ML-r²SCAN predicts that SrYPd$_2$Sb$_2$ (strontium yttrium palladium antimonide) in P$\bar{3}$m1, No. 164 has a shear modulus μ of 31.3 GPa. ML-r²SCAN gives KHf3Te6 in P-3m1 a shear modulus μ of 14.9 GPa. ML-r2SCAN+rVV10 gives La$_2$Bi$_3$RhO$_9$ (lanthanum bismuth rhodium oxide) in P31m, No. 157 a shear modulus μ of 31.2 GPa. ML-r²SCAN predicts that Bi$_2$Ge$_4$Se$_7$ in R$\bar{3}$m, No. 166 has a shear modulus μ of 19.2 GPa. ML-r²SCAN gives Co$_2$NiGe$_6$ (cobalt nickel germanide) in P$\bar{3}$m1, No. 164 a shear modulus μ of 43.8 GPa. ML-r²SCAN predicts that intermetallic Sc$_2$PtZn in P4/mmm, No. 123 has a shear modulus μ of 49 GPa. ML-r²SCAN predicts that KBa5CeF16 in R-3, no. 148 has a shear modulus μ of 23.2 GPa. ML-r2SCAN+U gives Li$_{20}$CrO$_{40}$As$_7$ in P1, No. 1 a shear modulus μ of 21.3 GPa.